Machine-learning estimates for possibly hypothetical materials (not first-principles results)

When C₂₀H₁₅N₃O₂ (P1̄) is calculated with ML-r2SCAN+rVV10, the electron effective mass is 7.1 m_e.

We ran ML-r2SCAN+U+rVV10 on Zr₂I₃Br₃ (Pm) and found that its electron effective mass is 1.70 m_e.

When Sr₂YCa₂CoS₇ (Fmmm) is calculated with ML-r2SCAN+U, the electron effective mass is 2.9 m_e.

We ran ML-r2SCAN+U on ZnIn₂VO₆ (P1) and found that its electron effective mass is 3.0 m_e.

When CaZnO2 (Cmc21) is calculated with ML-r²SCAN, the electron effective mass is 0.37 m_e.

When Cs₁₂Cu₂₂Si₄O₂₅ (P6₃/m) is calculated with ML-r2SCAN+U, the electron effective mass is 1.01 m_e.

When K3Rb3LiI3O2 (P4/mmm) is calculated with ML-r2SCAN+rVV10, the electron effective mass is 0.40 m_e.

We ran ML-r²SCAN on LiMgB₃S₆ (Cc) and found that its electron effective mass is 1.98 m_e.

When Pb₂ZrS₄ (Pbam) is calculated with ML-r2SCAN+rVV10, the electron effective mass is 0.74 m_e.

We ran ML-r²SCAN on GeSi₅ (Pmma) and found that its electron effective mass is 0.30 m_e.

When TlGa₁₁As₁₂ (P3m1) is calculated with ML-r²SCAN, the electron effective mass is 0.057 m_e.

We ran ML-r2SCAN+rVV10 on Mg2TlAgO3 (Pca21) and found that its electron effective mass is 0.56 m_e.